Compound & Functional & Valence offset (film less substrate) [eV] \\
\hline
tetragonal Si$_3$Ge (112) [diamond structure (110)]/hexagonal AlN (0001)A heterostructure & ML-r2SCAN+rVV10 with HSE06 band edges & 2.9 \\